Surrogate-model predictions

| Formula | Case | Functional | Remark | Result |
|---|---|---|---|---|
| monoclinic HfO2 | interstitial H next to interstitial Na | ML-estimated HSE06 | shallow levels aren't counted | ε(+2/0) referenced to the valence band edge 3.74 eV |
| α-Al2O3 | nearest-neighbour configuration of substitutional La on the Al site and one Cu atom in an interstitial position | ML-estimated HSE06 | shallow levels aren't counted | thermodynamic charge transition level (+3/+2) from the valence band 0.93 eV |